Calculated results with some random noise added

compound; symmetry; case; method; remark; result
scandium oxide (Sc2O3); Ia-3, cubic; hafnium interstitial migration, bixbyite, doubly positive, unpaired electrons: 2; approximate HSE06; -; energy barrier for three-dimensional migration 2.63 eV
baddeleyite-type hafnium oxide; -; V_O-Nb_Hf associate; approximate HSE06; -; E_b for (Nb_Hf–V_O)⁻² from Nb_Hf⁻¹ + V_O⁻¹ (positive means attraction) 0.43 eV
4H-silicon carbide; -; V_Si-Al_Si associate; approximate HSE06; Al_Si–v_Si can rearrange into a lower defect; charge-state transition level (−2/−3) referenced to the VBM 2.49 eV
baddeleyite (zirconia); -; Ge_Zr-Ga_Zr associate; approximate HSE06; -; E_b for Fermi energy at the conduction band edge (positive means attraction) -0.13 eV
fluorite calcium fluoride; -; V_Ca-La_Ca associate; approximate HSE06; "the host may rearrange around La_Ca–v_Ca(+1); the host may rearrange around v_Ca(0)"; E_b for (La_Ca–V_Ca)⁺¹ from La_Ca⁺¹ + V_Ca⁰ (positive means attraction) 0.65 eV
α-alumina; -; Zr_Al-Cl_O associate; approximate HSE06; "Cl_O–Zr_Al(-1) has rearranged away from the named sites; the host may rearrange around Cl_O–Zr_Al(-1); Cl_O–Zr_Al(-2) has rearranged away from the named sites; the host may rearrange around Cl_O–Zr_Al(-2)"; charge-state transition level (−1/−2) referenced to the VBM 7.9 eV
zinc blende cadmium telluride; -; H_i-Cl_Te associate; approximate HSE06; -; E_b for neutral pair from neutral constituents (positive means attraction) 1.96 eV
diamond-cubic Ge; Fd-3m; As on Ge's site next to a vacancy of Ge; approximate HSE06; -; E_b for (As_Ge–V_Ge)⁻³ from As_Ge⁺¹ + V_Ge⁻⁴ (positive means attraction) 1.13 eV
hexagonal gallium nitride; -; In_Ga-Fe_Ga associate; approximate HSE06; -; E_b for Fermi energy at the conduction band edge (positive means attraction) 0.05 eV
diamond (carbon); -; S_C-N_C associate; approximate HSE06; -; E_b for (N_C–S_C)⁺¹ from N_C⁰ + S_C⁺¹ (positive means attraction) 3.16 eV
2H-aluminum nitride; -; N_i-Ge_Al associate; approximate HSE06; -; E_b for neutral pair from neutral constituents (positive means attraction) 3.26 eV
magnesium oxide (MgO); Fm-3m, cubic; indium interstitial migration, rock-salt, singly positive; approximate r2SCAN; -; energy barrier for three-dimensional migration 1.32 eV